Estimates for ideal, clean interfaces

When a chromium(110)/silicon nitride (0001) (α-silicon nitride type) stack is calculated with ML-estimated r2SCAN+rVV10 (remark: this method failed its lab check), the ideal work of separation is 3.16 J m⁻².
We ran ML-estimated r2SCAN+rVV10 on Ta(110) on TiB(210) (FeB structure) (remark: this method has passed no lab check, and failed one on pairs that react) and found that its ideal work of separation is 4.68 J m⁻².
When hafnium digermanide (010) (Cmcm) on a ruthenium diphosphide (010) (Pnnm) substrate is calculated with ML-estimated r2SCAN+rVV10 (remark: this method failed a lab check: work of separation), the ideal work of separation is 2.53 J m⁻².
When TaRu(111) (P4/mmm) on a ZrGeTe4(010) (Cmc21) substrate is calculated with ML-estimated r2SCAN+rVV10 (remark: this method failed a lab check: work of separation), the ideal work of separation is 1.94 J m⁻².